Approximate values: calculated results with some random noise added.

With exchange and correlation described by approximate r2SCAN meta-GGA, the work of adhesion Wad for rigid separation for a Pb3Ir/a-ZrO2 gate stack (remark: a learned potential made the glass) is about 0.1 J/m^2.
The approximate r2SCAN+rVV10 prediction for the work of adhesion W_adh for rigid separation of the TaS2/1L-MoSe2 contact is about 0.28 J/m^2.
Result for W3Ni on amorphous SiO2 (remark: a learned potential made the glass), approximate r2SCAN meta-GGA level, work of adhesion Wad for rigid separation: about 1.8 J/m^2.
The work of adhesion W_adh for rigid separation for the W(100)/1L-MoS2 contact (remark: the sheet didn't stay whole), according to approximate r2SCAN+rVV10, is 2.99 J/m^2.
In the approximate r2SCAN+rVV10 description of the Mo(111)/1L-SnSe contact (remark: the sheet didn't stay whole), the work of adhesion W_adh for rigid separation is about 3.46 J/m^2.
System: the Ta2Se/1L-ZrSe2 contact; functional: approximate r2SCAN+rVV10; work of adhesion W_adh for rigid separation: about 0.4 J/m^2.
If you need the work of adhesion Wad for rigid separation for crystalline HfTi on amorphous Al2O3 with 4.5 O/nm² between them (remark: a learned potential made the glass), approximate r2SCAN meta-GGA gives about 2.87 J/m^2.
The approximate r2SCAN+rVV10 prediction for the work of adhesion W_adh for rigid separation of the Mo(111)/1L-α-In2Se3 (octahedral In down) contact (remark: the sheet didn't stay whole) is about 5.17 J/m^2.
This section concerns a crystalline Nb3Ru/a-HfO2 gate stack, with 4.5 O/nm² at the interface (remark: a learned potential made the glass), whose work of adhesion Wad for rigid separation in approximate r2SCAN meta-GGA is 3.04 J/m^2.
System: the Cu(111)/1L-GeS contact; functional: approximate r2SCAN+rVV10; work of adhesion W_adh for rigid separation: 1.3 J/m^2.
Here the work of adhesion Wad for rigid separation for a crystalline ScVN2/a-HfO2 gate stack (remark: a learned potential made the glass) is given by approximate r2SCAN meta-GGA as 2.04 J/m^2.
Based on approximate r2SCAN meta-GGA, the work of adhesion Wad for rigid separation for a CdSr/a-Al2O3 gate stack (remark: a learned potential made the glass) is estimated at 2.33 J/m^2.
This section concerns crystalline Nb3HfN4 on amorphous ZrO2 with 7 O/nm² between them (remark: a learned potential made the glass), whose work of adhesion Wad for rigid separation in approximate r2SCAN meta-GGA is about 4.69 J/m^2.
Next is the Tl(10-10)/1L-ZrNCl contact, where approximate r2SCAN+rVV10 puts the work of adhesion W_adh for rigid separation at about 0.11 J/m^2.
The approximate r2SCAN meta-GGA prediction for the work of adhesion Wad for rigid separation of largely disordered CaZr on amorphous HfO2 with 4.5 O/nm² between them (remark: a learned potential made the glass) is 3.69 J/m^2.
Note on a crystalline Nb3Mo/a-HfSiO4 gate stack, with 7 O/nm² at the interface (remark: a learned potential made the glass): work of adhesion Wad for rigid separation with approximate r2SCAN meta-GGA is about 2.44 J/m^2.
The approximate r2SCAN meta-GGA data give the work of adhesion Wad for rigid separation for a crystalline Ir3Ni/a-Al2O3 gate stack, with 4.5 O/nm² at the interface (remark: a learned potential made the glass) as 1.21 J/m^2.
